Estimates, from a fitted model

# ML-estimated band gap [eV]; ML-estimated heat of formation [eV/atom]
O8GaSe6 | 3.7, -0.88
NaLa₁.₂₅Gd₀.₇₅TaO₆ | 4.7, -3.36
I₄InKO₁₂ | 4.2, -0.73
As1.98EuRu0.02Zn2 | 1.1, -0.80
K₂Pb₂S₈Zn₃ | 2.0, -0.80
orthorhombic BaCd₀.₉Zn₀.₁SiS₄ (Ama2) | 3.8, -1.39
GaGe₃KSe₈ | 2.3, -0.60
NiO₂ | 1.0, -0.77
Ga₁.₉₁Sn₀.₀₉O₃ | 4.9, -2.23
S4AsAgPt | 1.6, -0.26
RbAg2Sb0.9As0.1S4 | 2.3, -0.46
Ag₃NbTe₄ | 1.4, -0.26
P₄SiSnZn₂ | 1.9, -0.33
Tl2Mn3O4 | 2.2, -1.53
hexagonal Zn₀.₉₉Cu₀.₀₁O (P6₃mc) | 3.2, -1.80
CaN₂Ni₂ | 0.73, -0.48